Surrogate-model predictions

With estimated HSE06, we obtain for Zr(i) [+2] in GaN (space group P63mc) (wurtzite) a rate-limiting migration barrier of 1.79 eV.

Calculations on vanadium hopping between interstitial positions in 4H-carborundum (charge state 0) with surrogate r2SCAN yield a migration barrier of 2.78 eV.

Calculations on Mn(Si) diffusing via V(Si) [0] in silicon with estimated HSE06 yield a migration energy of 1.37 eV.

Calculations on Ni in interstitial configuration with charge +3 in LiTaO3 (rhombohedral) with surrogate HSE06 yield a migration enthalpy of 1.8 eV.

With ML-r2SCAN, we obtain for mobile interstitial Ti in the +1 charge state in wurtzite AlN an energy barrier for diffusion (excluding formation) of 1.94 eV.

Calculations on Ta on Pt moving with a neighbouring V_Pt in Pt (fcc) with estimated r2SCAN yield a migration enthalpy of 1.49 eV.

Calculations on Fe_i in charge state +3 in HfZrO4 (space group Pc) (ordered ferroelectric) with estimated HSE06 yield an activation energy for migration of 2.57 eV.

Calculations on diffusing C interstitials [0] in HfO2 (monoclinic) with ML-HSE06 yield a migration barrier of 2.13 eV.

With ML-predicted HSE06, we obtain for Bi in interstitial configuration, q = +1 in wurtzite BeO a hopping barrier for long-range diffusion of 1.41 eV.

With ML-predicted r2SCAN, we obtain for interstitial bromine diffusion in ZnS (space group F-43m) (zinc-blende, charge -1) a migration barrier of 0.72 eV.

Calculations on N_O with a neighbouring V_O with charge -1 in In2O3 (space group Ia-3) (bixbyite) with surrogate r2SCAN yield a migration barrier of 2.32 eV.

Calculations on interstitial Re atoms [0] in CdTe (zinc-blende) with ML-estimated r2SCAN yield a migration energy of 0.67 eV.

With surrogate HSE06, we obtain for the Te interstitial carrying total charge 0 in zinc-blende GaP a long-range migration barrier of 1.01 eV.

Calculations on interstitial Sn diffusion in ZrSiO4 (space group I41/amd) (zircon-type, charge +4) with estimated r2SCAN yield a migration enthalpy of 1.23 eV.

Calculations on diffusing Ag interstitials with charge 0 in LaAlO3 (rhombohedral) with ML-r2SCAN yield a long-range migration barrier of 1.17 eV.

Calculations on Be(Ti) diffusing via V(Ti) carrying total charge -6 in TiO2 (rutile) with ML-estimated r2SCAN yield a hopping barrier for long-range diffusion of 1.48 eV.